Machine-learning estimates, not calculations

A complex of substitutional fluorine on the nitrogen site and substitutional chlorine on the nitrogen site (FN–ClN) in alpha-gallium nitride was studied in ML-HSE06 (remark: shallow levels aren't counted), where its transition level above valence band (+2/0) equals 3.02 eV.
Within ML-HSE06, a complex of substitutional niobium on the hafnium site and substitutional calcium on the hafnium site (NbHf–CaHf) in HfO2 (hafnium oxide) (No. 29) (remark: shallow levels aren't counted) is found to have a transition level above valence band (-2/-3) of 4.89 eV.
A complex of an oxygen vacancy defect and substitutional cadmium on the zirconium site (VO–CdZr) in monoclinic zirconia was studied in ML-predicted HSE06 (remark: shallow levels aren't counted), where its transition level above valence band (+2/0) equals 0.82 eV.